Machine-learning estimates, not calculations

* α-quartz SiO2, complex of a V_O vacancy and a Na atom at an interstitial site: surrogate HSE06 binding energy associated with v_O(0) + Na_i(0) → v_O–Na_i(0) 1.35 eV
* cubic Y2O3, V_O-Na_i pair: surrogate HSE06 (remark: shallow levels aren't counted) +1/0 level, VBM-referenced 4.87 eV
* wurtzite GaN (P63mc), one Be atom in an interstitial position as a nearest neighbour of the S-on-N substitution: estimated HSE06 Fermi-level-dependent binding energy at the conduction band's bottom -0.38 eV
* germanium, 1NN complex of Zn at a site normally held by Ge with the O interstitial: ML-HSE06 (remark: shallow levels aren't counted) transition level above valence band (-1/-2) 0.1 eV
* m-ZrO2, Si_Zr-Te_O complex: ML-predicted HSE06 energy gain upon Si_Zr(0) + Te_O(+2) → Si_Zr–Te_O(+2) 2.15 eV
* h-BN (P63/mmc), B_N substitution paired with yttrium substituting for boron: surrogate HSE06 (remark: shallow levels aren't counted) CBM-referenced depth of ε(+1/0) 3.36 eV
* HfZrO4 (Pc), Lu on Hf's site next to a vacancy of Hf, an ordered alloy: surrogate HSE06 binding energy (positive if they attract) (between neutral defects) 0.81 eV
* 4H-SiC (P63mc), first-neighbour pair formed by the N_i defect and a single B atom replacing C: surrogate HSE06 defect-pair binding energy for B_C(-1) + N_i(+1) → B_C–N_i(0) 1.85 eV
* SnO, interstitially diffusing W [+6], tetragonal: ML-predicted HSE06 migration barrier 1.59 eV
* sinoite (Si2N2O), nearest-neighbor pair of an extra, interstitial O atom and Te substituting for O: ML-HSE06 binding energy (attraction positive) for Te_O(0) + O_i(0) → Te_O–O_i(0) 1.88 eV
* molybdenite (MoS2) (P63/mmc), Be on Mo's site next to Zr on Mo's site: ML-predicted HSE06 binding energy of the pair in charge state -1 1.02 eV
* CuAu-I ordered InGaAs2 (P-4m2), Te_As-Na_i complex, an ordered alloy: ML-estimated HSE06 binding energy (positive if they attract) (between neutral defects) -0.34 eV
* zinc-blende GaSb, extra Cu atom between lattice sites and the B_Ga substitutional defect on neighbouring sites: ML-estimated HSE06 equilibrium binding energy at mid-gap 0.05 eV
* polar orthorhombic HfO2, interstitial F atom immediately neighbouring an interstitial Na atom: surrogate HSE06 pair binding energy (F_i(-1) + Na_i(-1) → F_i–Na_i(-2)) 0.38 eV
* bulk 2H-WS2, complex of a Te atom occupying a S site and an O_i interstitial: ML-HSE06 binding energy (positive if they attract) (Fermi level at mid-gap) 0 eV
* ZrSiO4 (I41/amd), tin migration by the interstitial mechanism, zircon-type, charge +2: estimated HSE06 energy barrier for diffusion (excluding formation) 0.84 eV
* β-Ga2O3, Sb substituting for Ga adjacent to Li substituting for Ga: ML-predicted HSE06 binding energy when E_F lies at the host's own trapped hole's level -0.24 eV
* TiO2, O-site Te with an adjacent O vacancy in the +2 charge state, rutile: ML-estimated r2SCAN activation energy for migration 2.15 eV
* CaF2, Br_F with a neighbouring V_F in the +3 charge state, fluorite-type: ML-estimated r2SCAN rate-limiting migration barrier 1.95 eV
* diamond, 1NN complex of Br substituting for C with the Al_C substitutional defect: surrogate HSE06 Fermi-level-dependent binding energy at the valence band's top 2.93 eV
* quartz-type GeO2, interstitial Cr beside Zr on the Ge site: ML-estimated HSE06 (remark: shallow levels aren't counted) distance of the +1/0 level below the conduction band 1.42 eV
* ceria (CeO2), Ca_Ce-Sr_Ce complex: surrogate HSE06 (remark: shallow levels aren't counted) ε(-1/-2) referenced to the valence band edge 1.07 eV
* c-Si, extra Co atom between lattice sites next to one Mn atom in an interstitial position: ML-predicted HSE06 energy released by the reaction Co_i(+1) + Mn_i(0) → Co_i–Mn_i(+1) 0.47 eV
* zinc-blende GaAs, P_As-F_i complex: ML-estimated HSE06 neutral binding energy 0.21 eV